None of the values below was calculated or measured; each is a machine-learned estimate of what the named method would yield. Some random noise has been added.

The Eb for neutral defects (positive = bound) that ML-predicted DFT-HSE06 assigns to a pair made of the Zr interstitial and the Mn interstitial in zinc-blende SiGe (#216, compositionally ordered alloy) is 1.43 eV.
The value we adopt for the ML-predicted DFT-HSE06 E_b for neutral pair from neutral constituents (> 0 is attractive) of Si-site H paired with Si-site N in zinc-blende SiGe (chemically ordered alloy) is 1.25 eV.
The ML-predicted DFT-HSE06 functional places the association energy (neutral defects, > 0 is attractive) for a Zr–S defect pair (Zrᵢ–Sᵢ) in diamond-cubic germanium (Fd3̄m) at about 1.0 eV.
The ML-predicted DFT-HSE06 value of the binding energy Eb (neutral defects, positive = bound) for the Au(i)-N(i) complex in Ge (germanium) is 1.7 eV.
Entry for In on Si's site next to interstitial Sc in diamond cubic Si (Fd-3m): ML-predicted DFT-HSE06 binding energy (positive if they attract) (between neutral defects) = 1.83 eV.
ML-predicted DFT-HSE06 | S incorporated on the Ge sublattice complexed with a Li interstitial defect (S_Ge–Li_i) in zincblende SiGe (alloy with ordered site occupancy) | binding energy (positive if they attract) (between neutral defects) | 0.66 eV
We consider the Ta–Al complex (Ta_{Si}–Al_{Si}) in diamond cubic silicon (Fd3̄m, No. 227), for which the ML-predicted DFT-HSE06 binding energy of the complex (positive = bound) for neutral defects is about 1.2 eV.
Using ML-predicted DFT-HSE06, we find that the pairing energy for neutral defects (positive = bound) for a zirconium–nickel defect pair (ZrSi–NiSi) in zinc-blende Si0.5Ge0.5 (long-range-ordered alloy) is 1.36 eV.
As for Sc on Ge's site next to Se on Ge's site in zinc-blende SiGe (F-43m, an ordered alloy), the E_bind for neutral defects (energy cost of separating the pair) with ML-predicted DFT-HSE06 comes out at 1.30 eV.
Method: ML-predicted DFT-HSE06; property: binding energy (neutral defects, positive = bound); structure: a bromine–tellurium defect pair (Br$_{\mathrm{Ge}}$–Te$_{\mathrm{Ge}}$) in Ge; value: 2.1 eV.
The short answer is that the ML-predicted DFT-HSE06 pair binding energy for neutral pair from neutral constituents (energy cost of separating the pair) for S on Ge's site next to interstitial H in zinc-blende SiGe (F-43m, an ordered alloy) is 1.5 eV.
The predicted pair binding energy for neutral defects (energy cost of separating the pair) for the Zn<sub>Ge</sub>-Pd<sub>i</sub> associate in zinc-blende Si<sub>0.5</sub>Ge<sub>0.5</sub> (ordered alloy structure), using ML-predicted DFT-HSE06, is 1.9 eV.
